compound & symmetry & theory & remark & result \\
\hline
Ti3VAl2C2 & P3m1 & ML-r2SCAN meta-GGA & - & estimated band gap 0.00 eV \\
Pmmn Cu3Al(001) on Fm-3m PbSe(100) & - & ML-r2SCAN+rVV10 with HSE06 band edges & this method failed a lab check & electron barrier -0.15 eV \\
amorphous La₀.₆₆Al₀.₃₄O₁.₅ & - & ML-r2SCAN meta-GGA & a learned potential made the glass & static dielectric constant 20.4 \\
IrO₂ on a diamond(111) substrate & - & ML-r2SCAN meta-GGA & - & interface energy 2.37 J/m² \\